Estimates from a network trained on simulations (not simulated directly)

1. amorphous Nb-La-O (cation ratio Nb:La = 86:14): ML-r²SCAN+rVV10 (remark: a learned potential made the glass) formation energy -2.99 eV per atom
2. amorphous S-Sb-Ge (18 at.% Sb and 7 at.% Ge, balance S): ML-r²SCAN+rVV10 (remark: a learned potential made the glass) formation energy -0.09 eV per atom
3. amorphous Zr62La29Si9 oxide: ML-r²SCAN+rVV10 (remark: a learned potential made the glass) formation energy -3.66 eV per atom
4. W-Ca-P glass (28 at.% Ca and 5 at.% P, balance W): ML-r2SCAN (remark: a learned potential made the glass) formation energy 0.43 eV per atom
5. amorphous Y-La-Si-O (cation ratio Y:La:Si = 53:25:22): ML-r²SCAN+rVV10 (remark: a learned potential made the glass) formation energy -3.67 eV per atom
6. amorphous Si96Ta4 oxynitride with 93% N: ML-r²SCAN+rVV10 (remark: a learned potential made the glass) formation energy -1.20 eV per atom
7. Sb-Lu-Ag-Sn glass (28 at.% Lu, 21 at.% Ag and 15 at.% Sn, balance Sb): ML-r²SCAN+rVV10 (remark: a learned potential made the glass) formation energy -0.36 eV per atom
8. amorphous Si23Ba12.6Ta5Al4.5O9.3N45.6: ML-r²SCAN+rVV10 (remark: a learned potential made the glass) formation energy -1.54 eV per atom
9. amorphous Ge-Zn-Ga-Al-O (cation ratio Ge:Zn:Ga:Al = 48:28:14:10): ML-r²SCAN+rVV10 (remark: a learned potential made the glass) formation energy -1.88 eV per atom
10. amorphous B-Co (49 at.% Co, balance B): ML-r2SCAN (remark: a learned potential made the glass) formation energy -0.08 eV per atom
11. amorphous Cu45Al35Ta10Zr10: ML-r2SCAN (remark: a learned potential made the glass) formation energy -0.16 eV per atom
12. amorphous (In0.62La0.31Al0.07)2O3: ML-r²SCAN+rVV10 (remark: a learned potential made the glass) formation energy -2.49 eV per atom
13. amorphous Zr30.5Al5.8O51.6N12.1: ML-r²SCAN+rVV10 (remark: a learned potential made the glass) formation energy -3.19 eV per atom
14. amorphous Si62B22La16 oxide: ML-r²SCAN+rVV10 (remark: a learned potential made the glass) formation energy -3.01 eV per atom
15. amorphous Zr-Ti-Ta-O (cation ratio Zr:Ti:Ta = 53:30:17): ML-r²SCAN+rVV10 (remark: a learned potential made the glass) formation energy -3.45 eV per atom
16. Zr-Al-Ta glass (24 at.% Al and 20 at.% Ta, balance Zr): ML-r2SCAN (remark: a learned potential made the glass) formation energy -0.07 eV per atom
17. Fe-Co-B glass (34 at.% Co and 10 at.% B, balance Fe): ML-r2SCAN (remark: a learned potential made the glass) formation energy 0.05 eV per atom
18. amorphous Hf15.1Ge13.9Al10.7O33.2N27.2: ML-r²SCAN+rVV10 (remark: a learned potential made the glass) formation energy -2.08 eV per atom
19. amorphous Zr-Hf-Ga-Ta-O (cation ratio Zr:Hf:Ga:Ta = 41:29:18:12): ML-r²SCAN+rVV10 (remark: a learned potential made the glass) formation energy -3.35 eV per atom
20. amorphous Al-Ti-La-O (cation ratio Al:Ti:La = 52:28:20): ML-r²SCAN+rVV10 (remark: a learned potential made the glass) formation energy -3.39 eV per atom
21. amorphous Sn-B-O (cation ratio Sn:B = 69:31): ML-r²SCAN+rVV10 (remark: a learned potential made the glass) formation energy -1.90 eV per atom
22. amorphous Zr37Si25Ga19In19 oxide: ML-r²SCAN+rVV10 (remark: a learned potential made the glass) formation energy -2.85 eV per atom
23. amorphous La-Zr-Sn-O (cation ratio La:Zr:Sn = 47:28:25): ML-r²SCAN+rVV10 (remark: a learned potential made the glass) formation energy -3.24 eV per atom
24. amorphous Al-B-Ge-Nb-O (cation ratio Al:B:Ge:Nb = 50:20:21:9): ML-r²SCAN+rVV10 (remark: a learned potential made the glass) formation energy -2.68 eV per atom
25. amorphous As-S-Si (27 at.% S and 24 at.% Si, balance As): ML-r²SCAN+rVV10 (remark: a learned potential made the glass) formation energy -0.19 eV per atom
26. amorphous Zr58Hf20S17Ta5 oxide: ML-r²SCAN+rVV10 (remark: a learned potential made the glass) formation energy -3.36 eV per atom
27. amorphous Ge-Te-Se (26 at.% Te and 11 at.% Se, balance Ge): ML-r²SCAN+rVV10 (remark: a learned potential made the glass) formation energy 0.08 eV per atom
28. amorphous In51Ag49 oxide: ML-r²SCAN+rVV10 (remark: a learned potential made the glass) formation energy -1.24 eV per atom
29. amorphous Ti-Nb-Sr-O (cation ratio Ti:Nb:Sr = 74:17:9): ML-r²SCAN+rVV10 (remark: a learned potential made the glass) formation energy -3.24 eV per atom
30. amorphous Se-Ge-S (36 at.% Ge and 7 at.% S, balance Se): ML-r²SCAN+rVV10 (remark: a learned potential made the glass) formation energy -0.20 eV per atom
31. amorphous Ba76Ta24: ML-r2SCAN (remark: a learned potential made the glass) formation energy 0.10 eV per atom
32. amorphous Zr-Ta-Pb-Nb-O (cation ratio Zr:Ta:Pb:Nb = 40:25:21:14): ML-r²SCAN+rVV10 (remark: a learned potential made the glass) formation energy -3.03 eV per atom